Machine-learning estimates for possibly hypothetical materials (not simulated directly).

In$_{0.3125}$Ga$_{0.6875}$As/Cd$_{0.4375}$Mg$_{0.5625}$S$_{0.375}$Se$_{0.625}$ interface, coherently strained to (110)-oriented InP
functional: ML-HSE06 + SOC
remark: this method failed a lab check
barrier height for holes going from In$_{0.3125}$Ga$_{0.6875}$As to Cd$_{0.4375}$Mg$_{0.5625}$S$_{0.375}$Se$_{0.625}$: 1.59 eV